Values estimated by a neural network for materials that may not exist.

Q: What does ML-r²SCAN+rVV10 with HSE06 band edges give for Ge_As in AsLiS₃Sr (P2₁/c) (growth conditions most conducive to defect formation) (remark: further charges may be stable)?
A: The defect formation enthalpy with the Fermi energy at midgap is 0.73 eV.

Task: estimate the ML-r²SCAN+rVV10 with HSE06 band edges result for Te_F in BiFMgSr (P4/nmm) (growth conditions most conducive to defect formation) (remark: further charges may be stable).
Answer: defect formation enthalpy with the Fermi energy at midgap 3.16 eV

Task: estimate the ML-r²SCAN+rVV10 with HSE06 band edges result for Sn_In in Ag₂GaInTe₄ (I4̄) (growth conditions most conducive to defect formation) (remark: further charges may be stable).
Answer: defect formation enthalpy with the Fermi energy at midgap 0.52 eV

Q: What does ML-r²SCAN+rVV10 with HSE06 band edges give for O vacancy in Bi(HTeO3)(TeO3) (Cc) (in the growth that favours it most) (remark: further charges may be stable)?
A: The defect formation enthalpy with the Fermi energy at midgap is 1.32 eV.

Q: What does ML-r²SCAN+rVV10 with HSE06 band edges give for interstitial Ag in MgZnSe2 (Pmn21) (in the growth that favours it most) (remark: further charges may be stable)?
A: The defect formation enthalpy with the Fermi energy at midgap is 1.25 eV.

Task: estimate the ML model of the study of a defect (r²SCAN, against HSE06's band edges) result for P_Cr in AcAgCr₂O₈ (P3̄m1) (remark: further charges may be stable).
Answer: ΔH_f of the defect at E_F = E_VBM + E_g/2 in its most favorable growth limit 1.24 eV

Q: What does ML-r²SCAN with HSE06 band edges give for Ba on O's site in Tb3As2PO12 (I41/amd) (in the growth that favours it most) (remark: further charges may be stable)?
A: The defect formation enthalpy with the Fermi energy at midgap is 4.97 eV.

Task: estimate the ML model of the study of a defect (r²SCAN, against HSE06's band edges, with one trapped carrier's self-interaction removed) result for interstitial Na in LuTaO4 (P2/c) (remark: further charges may be stable).
Answer: ΔH_f of the defect at E_F = E_VBM + E_g/2 in its most favorable growth limit 1.31 eV

Task: estimate the ML-r²SCAN+rVV10 with HSE06 band edges result for Znᵢ in Hf₃S₄Se₂ (P1) (growth conditions most conducive to defect formation) (remark: further charges may be stable).
Answer: defect formation enthalpy with the Fermi energy at midgap -0.45 eV

Task: estimate the ML-r²SCAN with HSE06 band edges result for Mg_Tb in FOTb (P4/nmm) (growth conditions most conducive to defect formation) (remark: further charges may be stable).
Answer: defect formation enthalpy with the Fermi energy at midgap 0.21 eV

Task: estimate the ML-r²SCAN with HSE06 band edges result for Cl_Se in In₂Se₅Ti (Pnma) (growth conditions most conducive to defect formation) (remark: further charges may be stable).
Answer: defect formation enthalpy with the Fermi energy at midgap -0.12 eV

Task: estimate the ML-r²SCAN with HSE06 band edges result for F vacancy in LiVO2F2 (P21) (in the growth that favours it most) (remark: further charges may be stable).
Answer: defect formation enthalpy with the Fermi energy at midgap -0.20 eV

Q: What does an ML model of the study of a defect (r²SCAN, against HSE06's band edges) give for N_O in ordered Mg₀.₁₂₅Zn₀.₈₇₅O (P3m1) (remark: further charges may be stable)?
A: The ΔH_f of the defect at E_F = E_VBM + E_g/2 in its most favorable growth limit is 2.44 eV.

Q: What does ML-r²SCAN with HSE06 band edges give for Mg on Y's site in Y4Al2O9 (P6322) (in the growth that favours it most) (remark: further charges may be stable)?
A: The defect formation enthalpy with the Fermi energy at midgap is 0.60 eV.

Task: estimate the ML-r²SCAN with HSE06 band edges result for Al_Ti in O₉SrTi₄ (Pmmn) (growth conditions most conducive to defect formation) (remark: further charges may be stable).
Answer: defect formation enthalpy with the Fermi energy at midgap 0.54 eV

Task: estimate the ML-r²SCAN with HSE06 band edges result for Ga_C in Al₅C₃N (P6₃/mmc) (growth conditions most conducive to defect formation) (remark: further charges may be stable).
Answer: defect formation enthalpy with the Fermi energy at midgap 3.60 eV

Task: estimate the ML-r²SCAN+rVV10 with HSE06 band edges result for Ag on Ba's site in Ba5Se4S (Immm) (in the growth that favours it most) (remark: further charges may be stable).
Answer: defect formation enthalpy with the Fermi energy at midgap 0.91 eV

Q: What does ML-r²SCAN with HSE06 band edges give for Te_Se in S₅Se₂TeZn₈ (P1) (growth conditions most conducive to defect formation) (remark: further charges may be stable)?
A: The defect formation enthalpy with the Fermi energy at midgap is 0.07 eV.

Q: What does ML-r²SCAN with HSE06 band edges give for V_O in O₉RaTi₄ (Pmmn) (growth conditions most conducive to defect formation) (remark: further charges may be stable)?
A: The defect formation enthalpy with the Fermi energy at midgap is -1.47 eV.

Task: estimate the ML-r²SCAN with HSE06 band edges result for Cdᵢ in Cd₂Li₁₄O₉ (P3̄) (growth conditions most conducive to defect formation) (remark: further charges may be stable).
Answer: defect formation enthalpy with the Fermi energy at midgap 3.10 eV

Q: What does ML-r²SCAN with HSE06 band edges give for Cl_O in Bi₂ClO₄Tm (P4/mmm) (growth conditions most conducive to defect formation) (remark: further charges may be stable)?
A: The defect formation enthalpy with the Fermi energy at midgap is 1.36 eV.

Task: estimate the ML-r²SCAN+rVV10 with HSE06 band edges result for interstitial H in AgMg2GaSe4 (Cm) (in the growth that favours it most) (remark: further charges may be stable).
Answer: defect formation enthalpy with the Fermi energy at midgap 1.24 eV

Task: estimate the ML-r²SCAN with HSE06 band edges result for V_Hg in HgP₂ (P4₃2₁2) (growth conditions most conducive to defect formation) (remark: further charges may be stable).
Answer: defect formation enthalpy with the Fermi energy at midgap 1.02 eV

Task: estimate the ML model of the study of a defect (r²SCAN+rVV10, against HSE06's band edges) result for Zn_Ga in AgGaSeTe (Cc) (remark: further charges may be stable).
Answer: ΔH_f of the defect at E_F = E_VBM + E_g/2 in its most favorable growth limit 0.24 eV